Estimates, from a fitted model

For each compound: ML-estimated thermal conductivity λ [W/(m K)]; ML-estimated average atomic volume [Å³ per atom]
NaBiSeO = 0.9, 20.6
Cd0.05Zn0.95S = 9, 20.1
CuCr1.51Sn0.49S4 [#227] = 1.5, 17.85
KTmO2 [#194] = 5.3, 15.57
Tl3PO3 = 0.9, 19.82
CoIn2F9 = 2.6, 13.48
Ca0.3Na0.7Fe2As2 = 2.6, 17.46
InSbF6 = 1.2, 15.61
Rb3Pr11 = 6.6, 45.1
Yb2GaFe3 = 6.9, 17.48
CuMoO2 = 7.0, 11.83
TlMg3GaSe6 = 1.0, 26.2
CdAg2SnSe4 = 0.8, 27.4
Zn0.84Ni0.16Te = 2.1, 26.9
Ba6Sc2Se7S2 = 0.9, 29.6
Eu3SbO3 [#12] = 1.3, 20.8
Cs0.92K0.08Ag5S3 [P42/mnm] = 0.23, 23.0
Ce6Eu5Zr2Se18 = 0.80, 26.8
BaSr3Cd8Sb8 = 1.3, 30.4
Cs2Ge3(SbTe5)2 = 0.42, 36.7
Rb3BaTlIBr7 = 0.29, 39.1
Tl9InSe6 = 0.36, 29.6
K0.5Tl0.5AgTe = 0.35, 29.6
Sb2ZnWO7 = 1.4, 13.93